Q: What does ML-DFT-r2SCAN give for Ba2Ni6H3Os3 (P-3m1, No. 164)?
A: The absorption of a small sphere in water (400 to 700 nm) is 16 μm²/μm³.

Q: What does ML-DFT-r2SCAN give for CuYSi3 (I4mm, No. 107)?
A: The absorption of a small sphere in water (400 to 700 nm) is 11 μm²/μm³.